VCo(110) slab (Pm-3m)
functional: ML-RPBE
DFT (RPBE) adsorption energy for N*: -1.86 eV